Machine-learning estimates, not calculations

Compound, Symmetry, Case, Method, Remark, Result
3C-SiC, -, Ag on the C sublattice and one Cr atom in an interstitial position side by side, estimated HSE06, shallow levels aren't counted, 0/-1 ionization level above the VBM 1.73 eV
wurtzite GaN, -, nearest-neighbor pair of a Li_i interstitial and a gallium atom at an interstitial site, ML-predicted HSE06, shallow levels aren't counted, transition level above valence band (+4/+2) 1.54 eV
monoclinic ZrO2, P21/c, As on Zr's site next to interstitial Be, ML-HSE06, shallow levels aren't counted, position of the +3/+1 level above the VBM 2.61 eV
monoclinic HfO2, -, Re substituting for Hf immediately neighbouring the N_i defect, surrogate HSE06, shallow levels aren't counted, energy of the -2/-3 transition above the valence band top 4.51 eV
2H-AlN, -, complex of a Ca atom occupying an Al site and Mn on the Al site, ML-estimated HSE06, shallow levels aren't counted, ε(0/-1) − E_V 1.86 eV
InGaZnO4, P2/m, "vacancy on the oxygen site beside germanium in place of one zinc atom, an ordered alloy", estimated HSE06, shallow levels aren't counted, transition level for +4/+2 relative to the VBM 1.69 eV
hexagonal La2O3, P-3m1, C at an O site beside Be in place of one La atom, ML-estimated HSE06, shallow levels aren't counted, transition level above valence band (+3/+1) 3.23 eV
"Hf0.5Zr0.5O2 in hafnia's polar orthorhombic form, with Hf and Zr in alternate (001) planes", -, one Ag atom in place of a host Hf atom with the Zn-on-Hf substitution as its nearest neighbour, estimated HSE06, shallow levels aren't counted, -1/-2 charge-state transition energy above the VBM 1.3 eV